Machine-learning estimates, not calculations

Crystal & Symmetry & Case & Method & Remark & Result \\
\hline
InP & F-43m & interstitially diffusing O [-2], zinc-blende & ML-estimated r2SCAN & - & hopping barrier for long-range diffusion 1.92 eV \\
c-BAs & - & Co atom at an interstitial site beside Ge on the B site & estimated HSE06 & shallow levels aren't counted & transition level above valence band (+2/+1) 1.01 eV \\
tetragonal SrTiO3 & I4/mcm & N interstitial with a single O atom replacing Sr as its nearest neighbour & ML-predicted HSE06 & shallow levels aren't counted & -1/-2 level relative to the VBM 2.62 eV \\
GeO2 & P3121 & interstitial Ag diffusion, α-quartz, charge +2 & ML-estimated r2SCAN & - & energy barrier for diffusion (excluding formation) 0.27 eV \\
wurtzite GaN & - & first-neighbour pair formed by an extra C atom between lattice sites and substitutional La on the Ga site & ML-HSE06 & shallow levels aren't counted & position of the +1/0 level above the VBM 1.92 eV \\
zinc-blende GaSb & F-43m & S at a site normally held by Sb in the first coordination shell of substitutional Ti on the Ga site & ML-HSE06 & - & energy gain upon S_Sb(+1) + Ti_Ga(+1) → S_Sb–Ti_Ga(+2) -0.14 eV \\
crystalline InGaZnO4, with Ga and Zn ordered in rows & - & La_Ga-Ti_Zn pair & ML-predicted HSE06 & - & binding energy when E_F lies at the conduction band's bottom 0.16 eV \\
alpha-Al2O3 & R-3c, no. 167 & complex formed by a vanadium interstitial and an Y-on-Al substitution & ML-HSE & shallow levels aren't counted & transition level above valence band (0/-1) 7.14 eV \\
anatase TiO2 & I41/amd & germanium replacing a titanium atom beside an Ag_Ti substitution & ML-predicted HSE06 & - & complex binding energy, Ag_Ti(+1) + Ge_Ti(0) → Ag_Ti–Ge_Ti(+1) 0.27 eV \\
zircon-type HfSiO4 & - & As at a site normally held by Si paired with one Y atom in place of a host Hf atom at nearest-neighbour distance & ML-predicted HSE06 & shallow levels aren't counted & -2/-4 thermodynamic level (from VBM) 6.86 eV \\
SnO2 & - & Br atom at an interstitial site in the -1 charge state, rutile & ML-predicted HSE06 & - & migration barrier 0.49 eV \\
zircon-type ZrSiO4 & - & Ba on Si's site next to F on O's site & estimated HSE06 & shallow levels aren't counted & 0/-1 level relative to the VBM 2.22 eV \\
monoclinic HfO2 & - & B_Hf-Mn_i pair & ML-HSE06 & - & binding energy evaluated at the host's own trapped hole's level 1.76 eV \\
cubic diamond (C) & - & 1NN complex of one Sn atom in place of a host C atom with Re on the C sublattice & estimated HSE06 & shallow levels aren't counted & energy of the +1/0 transition above the valence band top 3.67 eV \\
AlN & P63mc & S migration by the vacancy mechanism, wurtzite, on N's site, paired with a vacancy of N, charge +4 & ML-predicted HSE06 & - & migration barrier 2.98 eV \\
monoclinic ZrO2 & - & complex of Ge substituting for Zr and Sb at a Zr site & estimated HSE06 & shallow levels aren't counted & location of ε(-1/-3) above the valence band edge 3.94 eV \\
β-Si3N4 & P63/m & C_N-In_Si pair & estimated HSE06 & shallow levels aren't counted & transition level below conduction band (+1/0) 5.41 eV \\
Hf0.5Zr0.5O2 in hafnia's polar orthorhombic form, with Hf and Zr in alternate (001) planes & - & Na on Zr's site next to O on Hf's site & ML-estimated HSE06 & shallow levels aren't counted & thermodynamic charge transition level (-5/-7) from the valence band 4.67 eV \\
GaP & F-43m & migration of interstitial Au, zinc-blende, charge -1 & ML-estimated r2SCAN & - & activation energy for migration 0.68 eV \\
ZrN & - & Sn_N bound to a nearest-neighbour N vacancy, rock-salt & surrogate r2SCAN & - & energy barrier for diffusion (excluding formation) 3.98 eV \\
ZnS & F-43m & 0 state of the interstitial Be atom, zinc-blende & ML-predicted r2SCAN & - & migration enthalpy 0.86 eV \\
germanium & - & nearest-neighbor pair of O substituting for Ge and a C atom occupying a Ge site & ML-HSE06 & - & fixed-charge binding energy (q = 0) 0.82 eV \\
β-Ga2O3 & C2/m & nearest-neighbor pair of Sc on the Ga site and Hf in place of one Ga atom & surrogate HSE06 & - & association energy for Hf_Ga(+1) + Sc_Ga(0) → Hf_Ga–Sc_Ga(+1) 0.09 eV \\
bulk 2H-MoS2 & - & Li interstitial beside Sn on the Mo site & ML-estimated HSE06 & - & binding energy (Fermi level at the valence band's top) 0.25 eV \\